ML-r²SCAN+U+rVV10 gives Na3Tl3VCl8 (R-3m) a hole effective mass of 10.9 m₀.
ML-DFT (r2SCAN) predicts that the yttrium silver thorium telluride YAgThTe4 (P2_1/m) has a hole effective mass of 0.48 m₀.